Pb4 Te5 Zn1 (R-3m), (10-17)-oriented surface | an ML model of the study of adsorption in HSE06+D4 (starting from r²SCAN+rVV10's structures) | ΔE_S* (HSE06+D4): 0.31 eV